# Neural-network predictions for materials that may not exist (not simulated directly)

ML-r2SCAN run on OPd2Si (Fm-3m) finished: bulk resistivity at room temperature = 35.6 uOhm cm